Estimates, from a fitted model

Recall that the ML-estimated total thermal conductivity of Na4Hf2Tl2Se7 is 0.50 W/(m K).

Caption: Zn0.89Sr0.11F2 unit cell. ML-estimated thermal conductivity λ: 3.18 W m⁻¹ K⁻¹.

Here we consider Nb3InRh6, which has an ML-estimated thermal conductivity of 5.1 W/(m K).

The ML-estimated total thermal conductivity of Mg0.4Zn0.6O is 18 W m⁻¹ K⁻¹ (room temperature).